| crystal | space group | functional | effective mass of electrons [m_e] |
|---|---|---|---|
| Si3H8NO5P | P21/c | ML-r2SCAN+rVV10 | 1.5 |
| CeNa2O3Rb | Pnma, orthorhombic | ML-r2SCAN+U | 0.6 |
| Tl2AuICl6 | I4/mmm | ML-r2SCAN+rVV10 | 0.5 |
| CuNpCl5 | C2/c | ML-r2SCAN+U+rVV10 | 11 |
| AgCl4CuNa | P3m1, trigonal | ML-r2SCAN+rVV10 | 7 |
| BrF3Sn2 | C2221, orthorhombic | ML-DFT-r2SCAN | 0.7 |
| Cs2KP2Sc | Ibam, orthorhombic | ML-r2SCAN+rVV10 | 0.7 |
| AgKN2O6 | P21/c, monoclinic | ML-DFT-r2SCAN | 3 |
| NF3·HF | P-1, triclinic | ML-r2SCAN+rVV10 | 1.4 |
| Ba2VB5AsN3O9 | P-1 | ML-DFT-r2SCAN | 16 |
| NiSiInF6 | C2/c | ML-r2SCAN+U | 14 |
| O4TaTi | P21/c, monoclinic | ML-r2SCAN+rVV10 | 1.2 |